Machine-learning estimates, not calculations

surrogate HSE06 run on alpha-Al2O3 (space group R-3c, no. 167), carbon–beryllium defect pair (C_O–Be_Al) finished: E_b (energy released on pairing) for neutral defects = 2.75 eV
estimated HSE06 run on monoclinic HfO2, copper–beryllium defect pair (Cu_i–Be_i) finished: E_b (energy released on pairing) for Be_i (q = +2) + Cu_i (q = +2) ⇌ (Be_i-Cu_i) (q = +4) = -0.74 eV
estimated HSE06 run on 4H-SiC, nitrogen–chlorine defect pair (N_i–Cl_C) finished: E_b (energy released on pairing) for neutral defects = 2.24 eV
ML-HSE06 run on wurtzite GaN, hydrogen–chromium defect pair (H_i–Cr_i) finished: E_b (energy released on pairing) for neutral defects = 1.88 eV